Surrogate-model predictions

{"compound": "Ba₂Nb₅O₉ (001) on TbTe (100)", "method": "estimated r2SCAN+rVV10", "work of separation [J m⁻²]": 1.8}
{"compound": "Sn (100) on BaWO₄ (001)", "method": "estimated r2SCAN+rVV10", "remark": "this method failed a lab check: a work of adhesion's change between two substrates", "work of separation [J m⁻²]": 0.3}
{"compound": "CaAg (001) on AuZn (111)", "method": "estimated r2SCAN+rVV10", "work of separation [J m⁻²]": 2.3}
{"compound": "Tc (0001) on ZrMo₂O₈ (11-1)", "method": "estimated r2SCAN+rVV10", "remark": "this method failed a lab check: work of separation", "work of separation [J m⁻²]": 2}